compound; space group; method; remark; result
interface of β-Al0.25In0.25Ga1.5O3 with β-Al1.25In0.5Ga0.25O3, (010) orientation, at the in-plane lattice constant of β-Al1.25In0.25Ga0.5O3; -; an ML model of a dielectric-dependent hybrid+SOC; this method failed a lab check; Ec(β-Al1.25In0.5Ga0.25O3) - Ec(β-Al0.25In0.25Ga1.5O3) 0.40 eV
ScAlSiH2CN4; No. 143; ML-DFT-r2SCAN; -; effective mass of holes 2.23 m_e